Values estimated by a neural network for possibly hypothetical materials

[ML-r2SCAN] ScGe/3C-SiC(100): interface energy = 1.8 J/m²
[ML-r2SCAN] Ru/GaAs(110): interface energy = 1.4 J/m²